Estimates from a network trained on simulations for known or invented materials (not simulated directly).

compound	symmetry	functional	CBM effective mass [mₑ]
triclinic LiHCO₃	P1̄, no. 2	ML-r2SCAN+rVV10	2.9